# Neural-network predictions for materials that may not exist (not calculations)

With ML-r2SCAN meta-GGA, we obtain for the (111) surface of Ti2Pt3 (Pmmn) a workfunction of 4.25 eV.
With ML-r2SCAN+rVV10, we obtain for amorphous La58Mg42 oxide (remark: a learned potential made the glass) an energy of formation ΔE_f of -3.32 eV per atom.
With ML-HSE06 hybrid DFT, we obtain for a (001)-oriented surface of NaTlS (No. 129) (from the bulk band edges) an ionization potential (IP) of 4.26 eV.
With ML-r2SCAN+rVV10 with HSE06 band edges, we obtain for Ti(0001) on SnO2(110) (rutile structure) a Φ_Bn of -0.41 eV.
Calculations on a vacancy on the Ge sublattice (VGe) in MgSrGe (No. 62) (under the most favorable growth conditions for the defect) with ML-r2SCAN with HSE06 band edges (remark: further charges may be stable) yield a ΔH_f (E_F = E_VBM + E_g/2) of 1.22 eV.
With ML-r2SCAN+U+rVV10, we obtain for MgMn₂P₂O₈ (No. 155) an effective mass of a hole (m*_h) of 8.3 m_e.
Calculations on glassy Zr₁₇.₆Ti₁₃.₅La₂.₇O₆₆.₂ with ML-r2SCAN+rVV10 (remark: a learned potential made the glass) yield a ρ of 5.00 g cm⁻³.
With ML-r2SCAN meta-GGA, we obtain for WTe (No. 187) an enthalpy of formation of 0.22 eV per atom.
With ML-r2SCAN+rVV10 with HSE06 band edges, we obtain for a BaSi₂O₅(100)/KYS₂(0001) junction a valence-band offset (BaSi₂O₅ minus KYS₂) of -2.32 eV.
With ML-HSE06 hybrid DFT, we obtain for In2MgS3 (I4/mmm) a predicted bandgap of 0.15 eV.
With ML-HSE06 hybrid DFT, we obtain for a vacancy on the F sublattice (VF) in HfBaF₆ (No. 67) (remark: further charges may be stable) an acceptor ionization energy (-/0) of 8.53 eV.
With ML-r2SCAN meta-GGA, we obtain for Pt3Pb on Ge(001) an interface energy of -1.00 J/m2.
Calculations on a Mg₄Ta₂O₉(0001)/InP(111)B junction with ML-r2SCAN+rVV10 with HSE06 band edges yield a valence-band offset (Mg₄Ta₂O₉ minus InP) of -2.71 eV.
Calculations on a MgS(100)/cubic GaN(110) junction with ML-r2SCAN+rVV10 with HSE06 band edges yield a valence-band offset (MgS minus GaN) of -0.04 eV.
With ML-r2SCAN meta-GGA, we obtain for a neutral vacancy on the As sublattice (VAs) in Ru₂BaAs₂ (No. 139) (arsenic-rich environment) a defect formation enthalpy ΔH_f of 4.40 eV.
With ML-r2SCAN+rVV10 with HSE06 band edges, we obtain for Ag(001) on NaTaO3(001) (orthorhombic perovskite structure) a Φ_Bn of 0.21 eV.